Rough figures, taken from calculations and perturbed at random

## alpha-Al$_{2}$O$_{3}$, Ca substituting for Al next to the Al vacancy (CaAl–VAl)
approximate HSE06 results
remark: Ca_Al–v_Al(-4) may not be converged; Ca_Al–v_Al can rearrange into a lower defect
transition level above valence band (-3/-4): 2.53 eV

## monoclinic HfO$_{2}$ (P2$_{1}$/c), Si substituting for Hf next to Y substituting for Hf (SiHf–YHf)
approximate HSE06 results
transition level above valence band (0/-1): 1.43 eV

## 4H-SiC (P6$_{3}$mc), As substituting for Si next to interstitial F (As$_{Si}$–F$_{i}$)
approximate HSE06 results
transition level above valence band (+2/0): 0.4 eV